Surrogate-model predictions

Q: What does ML-r²SCAN+rVV10 give for a rhombohedral Bi2Te2Se (0001)/rhombohedral YOF (0001) junction?
A: The work of separation is 0.22 J/m².

Task: estimate the ML-r²SCAN+rVV10 result for a Mn5Si3-type Ti5Si3 (10-10)/cubic Rb2TeCl6 (110) junction (remark: this method failed a lab check: work of separation).
Answer: work of separation 2.49 J/m²

Task: estimate the ML-r²SCAN+rVV10 result for a CaCu5-type YCo5 (0001)/trigonal SrMg2Sb2 (0001) junction (remark: this method failed a lab check: work of separation).
Answer: work of separation 2.52 J/m²

Task: estimate the ML-r²SCAN+rVV10 result for P6/mmm FeSn(0001) on Fm-3m Al(111).
Answer: work of separation 2.75 J/m²

Task: estimate the ML-r²SCAN+rVV10 result for a cubic LaSn3 (100)/cubic LuS (100) junction.
Answer: work of separation 1.38 J/m²

Q: What does ML-r²SCAN+rVV10 give for Pnnm Zr2Se(100) on P63/mcm Ti5Si3(10-11)?
A: The work of separation is 2.43 J/m².

Q: What does ML-r²SCAN+rVV10 give for an orthorhombic BiInO3 (010)/orthorhombic RuAs2 (010) junction?
A: The work of separation is 1.05 J/m².

Task: estimate the ML-r²SCAN+rVV10 result for P212121 BaSiO3(001) on F-43m GaN(110).
Answer: work of separation 1.32 J/m²

Task: estimate the ML-r²SCAN+rVV10 result for the BN (110) (zinc blende type)/Ca (001) interface (remark: this method failed its lab check).
Answer: work of separation 1.42 J/m²

Q: What does ML-r²SCAN+rVV10 give for the SiO2 (111) (α-cristobalite type)/CuAu (101) interface (remark: this method failed a lab check: a work of adhesion's change between two substrates)?
A: The work of separation is 0.51 J/m².

Q: What does ML-r²SCAN+rVV10 give for a MAX-phase V2GaC (0001)/L12-ordered CuAu3 (111) junction?
A: The work of separation is 4.46 J/m².

Task: estimate the ML-r²SCAN+rVV10 result for an orthorhombic Sr3Sn2O7 (100)/cubic CdS (100) junction.
Answer: work of separation 0.95 J/m²

Q: What does ML-r²SCAN+rVV10 give for a cubic Ge (100)/monoclinic Gd3BiO3 (20-1) junction?
A: The work of separation is 1.99 J/m².

Task: estimate the ML-r²SCAN+rVV10 result for P63/mmc Pt2B(0001) on P6/mmm YSi2(10-11).
Answer: work of separation 2.99 J/m²

Task: estimate the ML-r²SCAN+rVV10 result for a bct In (101)/trigonal SrGeTeO6 (0001) junction (remark: this method failed a lab check: work of separation).
Answer: work of separation 0.97 J/m²

Task: estimate the ML-r²SCAN+rVV10 result for a MgCu2-type YPt2 (100)/orthorhombic BaAu2P4 (001) junction (remark: this method failed a lab check: work of separation).
Answer: work of separation 2.59 J/m²

Task: estimate the ML-r²SCAN+rVV10 result for a D0a Cu3Al (021)/hexagonal GaN (10-10) junction (remark: this method failed a lab check: work of separation).
Answer: work of separation 1.91 J/m²

Q: What does ML-r²SCAN+rVV10 give for a MAX-phase V2GaC (0001)/rhombohedral CdCl2 (0001) junction (remark: this method failed a lab check: work of separation)?
A: The work of separation is 1.51 J/m².

Task: estimate the ML-r²SCAN+rVV10 result for R-3 MgPdF6(01-12) on Pnma LaYO3(001).
Answer: work of separation 1.55 J/m²

Q: What does ML-r²SCAN+rVV10 give for a tetragonal Ti4O5 (001)/trirutile MgSb2O6 (001) junction (remark: this method failed a lab check: work of separation)?
A: The work of separation is 4.58 J/m².

Q: What does ML-r²SCAN+rVV10 give for a body-centered cubic Na (110)/trigonal Li2CeP2 (0001) junction (remark: this method failed a lab check: work of separation)?
A: The work of separation is 0.6 J/m².

Task: estimate the ML-r²SCAN+rVV10 result for an α-Co2Si (100)/rhombohedral PdCoO2 (0001) junction.
Answer: work of separation 4.73 J/m²

Task: estimate the ML-r²SCAN+rVV10 result for a cubic ZrC (100)/tetragonal VNi3 (001) junction.
Answer: work of separation 4.54 J/m²

Q: What does ML-r²SCAN+rVV10 give for P6/mmm La10Si8O3(10-10) on P63/mmc Ti3Al(10-10)?
A: The work of separation is 2.82 J/m².